Please note that all values here are machine-learned estimates of the indicated method's results, not actual calculations or measurements. Some random noise has been added.

The value we adopt for the ML-estimated HSE06 neutral-interstitial binding energy of the Zr interstitial trapped by a complex of one vacancy and four Al on adjoining lattice sites in germanium is about 1.95 eV.
According to ML-estimated r2SCAN, the work of separation (relaxed, with the impurity staying on whichever surface gives the lower energy) for an interface holding 8.1 atoms/nm² of Mn between Bi(0001) and tetragonal zirconia-type ZrO2(101) (remark: not checked against measurements) equals 0.40 J/m2.
The ML-estimated HSE06 functional places the neutral-pair binding energy for the H interstitial and a single Br atom replacing C on neighbouring sites in C (Fd-3m) at about 2.1 eV.
Turning to a defect pair in HfSiO4 with the N interstitial next to the W_i defect, the ML-estimated HSE06 pair binding energy (energy of the isolated neutral defects minus that of the neutral pair) amounts to 6.3 eV.
For Ru(0001) bonded to baddeleyite-type HfO2(001) with 0.15 ML of Cl in between (remark: this method failed a lab check: a work of adhesion's change between two substrates), ML-estimated r2SCAN+rVV10 gives the work of separation as 0.3 J/m2.
The ML-estimated r2SCAN number for the relaxed work of separation (cost per unit area of detaching the film, with the impurity on the more favourable face) of Zn(0001) deposited over B at 0.61 monolayer coverage on Ga2O3(100) (β-gallia structure) (remark: not checked against measurements) is 0.6 J/m2.
Within the ML-estimated r2SCAN approximation, the minimum segregation energy (interface minus semiconductor interior, at the most favourable site) for interstitial Zr at the boundary between Si(111) and a film of Pd2Ge (remark: an idealized interface) takes the value -1.45 eV.
For a complex of one vacancy and four Bi on adjoining lattice sites in germanium with one vanadium atom in an interstitial position attached, we find the ML-estimated HSE06 trap binding energy (last interstitial only, all species neutral, positive if trapped) to be 0.86 eV.
